# Predictions of a model fitted to DFT for materials that may not exist

Calculations on ZnInPTe(010) in Pmn2₁ with ML-r2SCAN+rVV10 yield an ionisation energy of 5.27 eV.
With ML-r2SCAN, we obtain for LuAgSe₂(10-2) in P2₁/c an ionisation energy of 5.50 eV.